| formula | space group | system | functional | remark | formation energy in the +2 charge state with the Fermi level at the valence band maximum [eV] |
|---|---|---|---|---|---|
| Y4Zr3O12 | P1, triclinic | native Y interstitial, growth conditions giving the lowest defect formation energy | ML-r2SCAN with HSE06 band edges | further charges may be stable | -3.89 |
| CdZn3S4 | P-43m, cubic | native S interstitial, growth conditions giving the lowest defect formation energy | ML-r2SCAN+rVV10 with HSE06 band edges | further charges may be stable | 1.26 |
| ZrP2S6 | P42/m, tetragonal | substitutional N on the S site, growth conditions giving the lowest defect formation energy | ML-r2SCAN with HSE06 band edges | further charges may be stable | 1.56 |
| MgCdS2 | I-42d, tetragonal | antisite Mg on the Cd sublattice, growth conditions giving the lowest defect formation energy | ML-r2SCAN+rVV10 with HSE06 band edges | further charges may be stable | 0.62 |
| aluminium trifluoride | R-3c, rhombohedral | Si interstitial, growth conditions giving the lowest defect formation energy | ML-r2SCAN with HSE06 band edges | further charges may be stable | -4.75 |
| Cd2SnSiP4 | I-4 | Si vacancy, in the growth that favours it most | ML-r2SCAN with HSE06 band edges | further charges may be stable | 0.79 |
| Rh2O3(II)-type gallium sesquioxide | - | substitutional Sb on the O site, growth conditions giving the lowest defect formation energy | ML-r2SCAN with HSE06 band edges | further charges may be stable | 0.12 |
| GeGd2ZnS5 | I4/mcm | Zn vacancy, in the growth that favours it most | ML-r2SCAN with HSE06 band edges | further charges may be stable | 0.79 |
| MgCd3Se4 | I-42m, tetragonal | antisite Mg on the Cd sublattice, growth conditions giving the lowest defect formation energy | ML-r2SCAN with HSE06 band edges | further charges may be stable | 0.99 |
| GaAl2Sb3 | Cc | Sb on Al's site, in the growth that favours it most | ML-r2SCAN+rVV10 with HSE06 band edges | further charges may be stable | 0.44 |
| double perovskite strontium magnesium tungstate | I4/m, tetragonal | substitutional Y on the Mg site, growth conditions giving the lowest defect formation energy | ML-r2SCAN with HSE06 band edges | further charges may be stable | -3.77 |
| Mg2CdZnSe4 | I-42m, tetragonal | antisite Zn on the Mg sublattice, growth conditions giving the lowest defect formation energy | ML-r2SCAN+rVV10 with HSE06 band edges | further charges may be stable | 0.68 |